Task: estimate the ML-r2SCAN+U result for FeF3 in Fd-3m.
Answer: mean phonon frequency 292 cm-1

Q: What does ML-r2SCAN give for V11Ir in Immm?
A: The interband ε2 (1 eV) is 26.5.

Q: What does ML-r2SCAN give for Sr6Zn3NiSn2Bi4Pd2 in P-6m2?
A: The absorption of a small sphere in water (700 to 1350 nm) is 4.21 μm²/μm³.

Task: estimate the ML-r2SCAN result for Ba3(AlO3)P in P63/mmc (at 300 K).
Answer: median speed (heat carriers) 2.25 km/s

Q: What does ML-r2SCAN + SOC give for Sb2O3 in Pnma?
A: The valence spin splitting coefficient α is 0.0000 eV Å.

Q: What does ML-r2SCAN give for AgGa5S8 in P-42m?
A: The largest shear d is 5.5 pC/N.

Task: estimate the ML-r2SCAN+U result for SrNi3O4 in Pm-3n.
Answer: zero point energy 66.8 meV/atom

Q: What does ML-r2SCAN give for Ba2Mg2ZnPt4N in Imm2?
A: The reflectance (550 nm) is 45.6 %.